Machine-learning estimates, not calculations

Calculations on a film of indium(I) iodide (001) [Cmcm] on zinc chloride (110) [Pna21] with estimated r²SCAN+rVV10 yield a work of interfacial separation of 0.45 J/m2.
With estimated r²SCAN+rVV10, we obtain for a film of rhenium (10-10) [P63/mmc] on platinum manganese (001) [P4/mmm] a work of interfacial separation of 4.61 J/m2.
With estimated r²SCAN+rVV10, we obtain for a film of germanium selenide (001) [Pnma] on HoNiSb (110) [F-43m] a work of interfacial separation of 1.17 J/m2.
Calculations on the magnesium tungstate (−111)/rhodium (001) interface with estimated r²SCAN+rVV10 (remark: this method failed a lab check: a work of adhesion's change between two substrates) yield a work of separation (WoS) of 1.26 J/m2.